ML estimates for known or invented materials (not simulated directly)

Compound, Space group, Case, Theory, Remark, Result
LaAl0.25In0.75O3/KNbO3 on Ca0.5Pb0.5Hf0.25Sn0.75O3(001), -, -, an ML model of a dielectric-dependent hybrid with spin–orbit coupling, this method failed a lab check, barrier height for holes going from LaAl0.25In0.75O3 to KNbO3 0.0 eV
Si1−xGex (x = 0.9375)/Ge heterojunction on Ge(001), -, -, ML-HSE06 with spin–orbit coupling, this method failed a lab check, barrier height for electrons going from Si0.0625Ge0.9375 to Ge 0.0 eV
ClCs2I3Sn, "Pnnm, no. 58", -, ML-r2SCAN+rVV10, -, bulk elastic modulus 14 GPa
Cu3Sr2Zn2, "C2/m, no. 12", -, ML-DFT (r2SCAN), -, ΔH_f -0.1 eV atom⁻¹
CaAs2O6, P-31m, Se on As's site, ML-r2SCAN with HSE06 band edges, further charges may be stable, (1+/0) CTL above the VBM 3.9 eV
AuPdRhZn(0001) surface, "R-3m, no. 166", -, ML-DFT (r2SCAN), -, surface energy σ 1.1 J/m^2
Ga2Re, "P63mc, no. 186", -, ML-DFT (r2SCAN), -, bulk elastic modulus 174 GPa
Cd3O4Rb2(1-10) surface, "P-1, no. 2", -, ML-DFT (r2SCAN), -, surface energy σ 0.5 J/m^2
"Pd5B2/Si(100) interface, with H segregation", -, -, ML-DFT (r2SCAN), -, interface energy 0.2 J/m^2
AlAs1−xPx (x = 0.0625)/Al0.5Ga0.5As0.75Sb0.25 heterojunction on GaAs(001), -, -, ML-HSE06 with spin–orbit coupling, this method failed a lab check, barrier height for electrons going from AlAs0.9375P0.0625 to Al0.5Ga0.5As0.75Sb0.25 0.2 eV
As12Ge4Rb6SSi6, "Pba2, no. 32", temperature: 300, ML-DFT (r2SCAN), -, "isotopically pure average lattice thermal conductivity at 300 K (r2SCAN, BTE) 0.7 W/m-K"
Ba3I2O17PdRa12, "Cc, no. 9", -, ML-GW (G0W0@HSE06), -, estimated energy band gap 3.0 eV
Y3Ni gate electrode on amorphous SiO2, -, -, ML-DFT (r2SCAN), a learned potential made the glass, unrelaxed W_sep 3.3 J/m^2
KCrTe2, R3m, -, ML-DFT (r2SCAN), without LO-TO splitting, highest phonon wavenumber at q = 0 (without LO–TO splitting) 227 1/cm
Mo3Pt, R-3m, (10-11) surface, ML-DFT (r2SCAN), -, vacuum work function 4.3 eV
1L-h-BN in contact with ZrSiTe, -, -, ML-r2SCAN+rVV10 with HSE06 band edges, this method failed a lab check, electron Schottky barrier 3.7 eV
amorphous Ge11Si58Te31, -, -, ML-r2SCAN+rVV10, a learned potential made the glass, density (d) 4.0 g/cm³
"film of hexagonal LaGa2(10-11) on cubic BAs(100), lattice match 2", -, -, ML-r2SCAN+rVV10 with HSE06 band edges, this method failed a lab check, electron Schottky barrier 1.4 eV
Cu3K2P2Rb, "R-3m, no. 166", "V(Cu)⁰, Cu-rich", ML-DFT (r2SCAN), -, E_f 1.1 eV
CuPd4Pt2Zn, "R-3m, no. 166", -, ML-DFT (r2SCAN), -, estimated energy band gap 0.0 eV
FeZn3, P63/mmc, -, ML-DFT (r2SCAN), -, ħω_p 4.3 eV
CoSnZn2(110) surface, "P42/mnm, no. 136", -, ML-DFT (r2SCAN), -, surface energy σ 1.0 J/m^2
Hf9C2N4, P-3c1, -, ML-DFT (r2SCAN), -, shear elastic modulus 119 GPa
Co6Si6Ti, "P6/mmm, no. 191", -, ML-DFT (r2SCAN), -, shear elastic modulus 142 GPa